Mg(InO)₄(PO₄)₄ in P1 / ML-r²SCAN+U / predicted E_g (direct) 2.75 eV
SrO₃ in Aea2 / ML-r²SCAN+rVV10 / predicted E_g (direct) 3.00 eV
HCoAsO4 in Pnma / ML-HSE06 / predicted E_g (direct) 3.99 eV
Ba₂GaSiAs in P2₁/m / ML-HSE06 / predicted E_g (direct) 0.48 eV
In₃P₄S₃Br₃ in Pnma / ML-HSE06 / predicted E_g (direct) 2.54 eV
Rb2KYbF6 in R-3 / ML-HSE06 / predicted E_g (direct) 6.00 eV
Fr₂ZrO₃ in P3̄ / ML-r²SCAN+rVV10 / predicted E_g (direct) 3.75 eV
LaSmSe₄N₆ in P3c1 / ML-HSE06 (remark: 4f levels left out) / predicted E_g (direct) 2.64 eV
K₂NbP₃O₁₁ in R3 / ML-HSE06 / predicted E_g (direct) 4.81 eV
AgCdTlS₃ in I4̄2d / ML-r²SCAN+rVV10 / predicted E_g (direct) 0.22 eV
NiSb₂Se₄ in C2/m / ML-HSE06 / predicted E_g (direct) 1.31 eV
In(BrO₃)₃ in Cc / ML-r²SCAN / predicted E_g (direct) 3.92 eV